compound; symmetry; system; functional; electron work function [eV]
orthorhombic SrMgIn; Pnma; (101) face; ML-DFT (PBEsol); 2.8
hexagonal Y2PTa3; P6/mmm; (20-21) face; ML-DFT (r2SCAN); 3.4